Estimates, from a fitted model

# ML-estimated bandgap [electronvolts]; ML-estimated volume per atom [Å³]; ML-estimated Young modulus [GPa]
yttrium sesquiselenide | 2.2, 27.8, 66
Cs0.94Mn0.06ReF8 | 2.8, 16.44, 20.1
NaScTi3Fe2O10 | 1.5, 10.80, 189
ScYbO3 | 4.3, 12.00, 225
Cs1.7Rb0.3Bi4HgS8 | 1.5, 29.0, 38.2
beryllium arsenide | 1.3, 14.31, 130
Cs0.94K0.06Cl | 8.0, 36.1, 22.8
Tl0.7K0.3SbS2 | 1.8, 27.3, 27.2
Bi1.85Sc0.15Pb2O7 | 2.2, 14.66, 111
LiFeI4O12 | 2.5, 14.08, 58
OsScBa2O6 | 1.4, 13.60, 210
Lu0.03Tb0.97VO4 | 3.6, 13.53, 136
Al1.8Ag0.64Se2.36 | 2.8, 24.1, 48.7
Fe8.6Bi17.4S38 | 0.62, 23.1, 51
As5BrO7 | 3.6, 17.11, 38.1
Cu2ZnSn0.64Si0.36S4 | 1.8, 19.30, 83